Estimated by a model fitted to DFT

Within ML-r2SCAN+rVV10, Mg(10-10) grown on TiGa3(001) is found to have a work of separation of 2 J/m^2. CuPd(110) on BeAl2O4(101) (olivine structure) was studied in ML-r2SCAN+rVV10 (remark: this method failed a lab check: a work of adhesion's change between two substrates), where its work of separation equals 1.3 J/m^2. Within ML-r2SCAN+rVV10, Pnma Sb2S3(101) on Pa-3 SrN2O6(100) is found to have a work of separation of 0.2 J/m^2. P-1 Bi4O7(010) on Fm-3m Na2S(111) was studied in ML-r2SCAN+rVV10, where its work of separation equals 1 J/m^2. Pbcn FeAl3Si2(001) on Pnma MoO3(100) was studied in ML-r2SCAN+rVV10 (remark: this method failed a lab check: work of separation), where its work of separation equals 2.7 J/m^2. LiTl(100) grown on Ag2SiS3(001) was studied in ML-r2SCAN+rVV10 (remark: this method failed a lab check: work of separation), where its work of separation equals 1.1 J/m^2. Nb3Sn(100) grown on Hf5Te4(110) was studied in ML-r2SCAN+rVV10, where its work of separation equals 1.8 J/m^2. Within ML-r2SCAN+rVV10, P213 CoSi(111) on Fd-3m LaMg2(111) is found to have a work of separation of 3.7 J/m^2. Within ML-r2SCAN+rVV10, SrPd2(111) grown on HfMo2(111) is found to have a work of separation of 3.9 J/m^2. Within ML-r2SCAN+rVV10, Fm-3m Rh(111) on Fd-3m HfMo2(111) is found to have a work of separation of 6 J/m^2. Within ML-r2SCAN+rVV10, Cu2CdSnTe4(101) grown on LiC(101) is found to have a work of separation of 0.4 J/m^2. P21/m ZrTe3(10-1) on I4/mcm Pt3Ge(112) was studied in ML-r2SCAN+rVV10, where its work of separation equals 1.8 J/m^2. Within ML-r2SCAN+rVV10, Pm-3m MgAg(100) on P42/ncm AuBr(001) (remark: this method failed a lab check: work of separation) is found to have a work of separation of 1.2 J/m^2. LiPd(10-10) grown on cubic CuI(100) was studied in ML-r2SCAN+rVV10 (remark: this method failed a lab check: work of separation), where its work of separation equals 0.9 J/m^2. Within ML-r2SCAN+rVV10, NaBr(110) grown on Sc2Te3(001) is found to have a work of separation of 0.8 J/m^2. Within ML-r2SCAN+rVV10, V3B4(110) grown on hexagonal MoTe2(0001) (remark: this method failed a lab check: work of separation) is found to have a work of separation of 0.9 J/m^2.